an ML model of a learned potential gives amorphous La45Si23Sc24Ta8 oxide a ρ of 5.2 g cm⁻³.
an ML model of a learned potential gives amorphous AlO0.965N0.357 a ρ of 3.0 g cm⁻³.
an ML model of a learned potential gives amorphous Si11Ge6S83 a ρ of 1.9 g cm⁻³.
an ML model of a learned potential gives amorphous Si0.7Sr0.22Al0.08O1.244N0.331 a ρ of 3.0 g cm⁻³.
an ML model of a learned potential predicts that amorphous Si12Sb4Te56Se28 has a ρ of 4.8 g cm⁻³.
an ML model of a learned potential predicts that amorphous Ta0.44Si0.41La0.15O1.668N0.318 has a ρ of 5.5 g cm⁻³.
an ML model of a learned potential predicts that amorphous Ga0.55Al0.24Ti0.21O1.108N0.331 has a ρ of 4.1 g cm⁻³.
an ML model of a learned potential predicts that amorphous As84Al16 oxide has a ρ of 3.4 g cm⁻³.
an ML model of a learned potential gives amorphous Sb13Si8As8Te52Se19 a ρ of 5.1 g cm⁻³.
an ML model of a learned potential gives amorphous Si71Sc29 oxynitride with 23% N a ρ of 2.8 g cm⁻³.
an ML model of a learned potential predicts that amorphous Si0.71Mg0.29O1.16N0.366 has a ρ of 2.6 g cm⁻³.
an ML model of a learned potential predicts that amorphous 41Al2O3-23La2O3-26.2SrO-9.8TiO2 (mol%) has a ρ of 4.3 g cm⁻³.
an ML model of a learned potential predicts that amorphous Si0.65La0.23Sr0.12O1.373N0.261 has a ρ of 3.8 g cm⁻³.
an ML model of a learned potential gives amorphous Ge16Si10Se74 a ρ of 3.6 g cm⁻³.
an ML model of a learned potential predicts that amorphous Si58S42 has a ρ of 2.3 g cm⁻³.
an ML model of a learned potential predicts that amorphous Si0.83Mg0.17O1.423N0.271 has a ρ of 2.5 g cm⁻³.